Rough figures, taken from calculations and perturbed at random

Compound & Symmetry & System & Method & Remark & Result \\
\hline
h-boron nitride & - & hydrogen in an interstitial position complexed with hydrogen in an interstitial position ($\mathrm{H_{i}}$–$\mathrm{H_{i}}$) & approximate HSE06 & H_i–H_i(+2) is lower with its parts further apart & E$_{bind}$ (($\mathrm{H_{i}}$-$\mathrm{H_{i}}$)[+2] from $\mathrm{H_{i}}$[+1] + $\mathrm{H_{i}}$[+1], positive = bound) -1.15 eV \\
ZnO (zinc monoxide) & - & sulfur replacing oxygen complexed with a zinc self-interstitial ($\mathrm{S_{O}}$–$\mathrm{Zn_{i}}$) & approximate HSE06 & - & E$_{bind}$ (n-type limit, E$_F$ = E$_c$, positive = bound) 0.38 eV \\
wurtzite AlN & P63mc & Li on Al's site next to Zn on Al's site & approximate HSE06 & - & E$_{bind}$ (($\mathrm{Li_{Al}}$-$\mathrm{Zn_{Al}}$)[−1] from $\mathrm{Li_{Al}}$[0] + $\mathrm{Zn_{Al}}$[−1], positive = bound) 0.71 eV \\
InP (indium monophosphide) & - & silicon replacing indium complexed with the indium vacancy ($\mathrm{Si_{In}}$–$\mathrm{V_{In}}$) & approximate HSE06 & Si_In–v_In can rearrange into a lower defect; v_In can rearrange into a lower defect & E$_{bind}$ (($\mathrm{Si_{In}}$-$\mathrm{V_{In}}$)[−1] from $\mathrm{Si_{In}}$[+1] + $\mathrm{V_{In}}$[−2], positive = bound) 1.08 eV \\
monoclinic HfZrO$_4$ (hafnium zirconate) & Pc & gallium replacing hafnium complexed with titanium replacing hafnium ($\mathrm{Ga_{Hf}}$–$\mathrm{Ti_{Hf}}$), alloy with ordered site occupancy & approximate HSE06 & some electrons of Ga_Hf–Ti_Hf(-4) may be the host's own; the host may rearrange around Ga_Hf–Ti_Hf(-4) & E$_{bind}$ (($\mathrm{Ga_{Hf}}$-$\mathrm{Ti_{Hf}}$)[−4] from $\mathrm{Ga_{Hf}}$[−2] + $\mathrm{Ti_{Hf}}$[−2], positive = bound) -0.05 eV \\
3C-carborundum & F-43m & carbon antisite on the silicon site complexed with the silicon vacancy ($\mathrm{C_{Si}}$–$\mathrm{V_{Si}}$) & approximate HSE06 & C_Si–v_Si can rearrange into a lower defect; v_Si can rearrange into a lower defect & E$_{bind}$ (($\mathrm{C_{Si}}$-$\mathrm{V_{Si}}$)[−1] from $\mathrm{C_{Si}}$[0] + $\mathrm{V_{Si}}$[−1], positive = bound) 0.18 eV \\
monoclinic ZrO2 & P21/c & Al on Zr's site next to F on O's site & approximate HSE06 & - & E$_{bind}$ (($\mathrm{Al_{Zr}}$-$\mathrm{F_{O}}$)[+1] from $\mathrm{Al_{Zr}}$[0] + $\mathrm{F_{O}}$[+1], positive = bound) 0.45 eV \\
Si (elemental silicon) & - & substitutional phosphorus complexed with substitutional zinc ($\mathrm{P_{Si}}$–$\mathrm{Zn_{Si}}$) & approximate HSE06 & - & E$_{bind}$ (($\mathrm{P_{Si}}$-$\mathrm{Zn_{Si}}$)[−1] from $\mathrm{P_{Si}}$[+1] + $\mathrm{Zn_{Si}}$[−2], positive = bound) 1.59 eV \\
Ge (germanium) & - & substitutional arsenic complexed with substitutional gallium ($\mathrm{As_{Ge}}$–$\mathrm{Ga_{Ge}}$) & approximate HSE06 & - & E$_{bind}$ (E$_F$ = E$_v$ + E$_g$/2, positive = bound) 0.52 eV \\
α-quartz silicon(IV) oxide & P3$_2$21 & carbon replacing oxygen complexed with nitrogen replacing oxygen ($\mathrm{C_{O}}$–$\mathrm{N_{O}}$) & approximate HSE06 & C_O–N_O(-1) has rearranged away from the named sites; C_O–N_O(-1) may not be converged & E$_{bind}$ (($\mathrm{C_{O}}$-$\mathrm{N_{O}}$)[−1] from $\mathrm{C_{O}}$[0] + $\mathrm{N_{O}}$[−1], positive = bound) 1.08 eV \\
zinc-blende SiGe & F-43m & Ga on Si's site next to interstitial H, an ordered alloy & approximate HSE06 & - & E$_{bind}$ (($\mathrm{Ga_{Si}}$-$\mathrm{H_{i}}$)[−2] from $\mathrm{Ga_{Si}}$[−1] + $\mathrm{H_{i}}$[−1], positive = bound) -0.28 eV \\
θ-aluminum(III) oxide & C2/m & hafnium replacing aluminum complexed with nitrogen replacing oxygen ($\mathrm{Hf_{Al}}$–$\mathrm{N_{O}}$) & approximate HSE06 & - & E$_{bind}$ (($\mathrm{Hf_{Al}}$-$\mathrm{N_{O}}$)[0] from $\mathrm{Hf_{Al}}$[+1] + $\mathrm{N_{O}}$[−1], positive = bound) 0.64 eV \\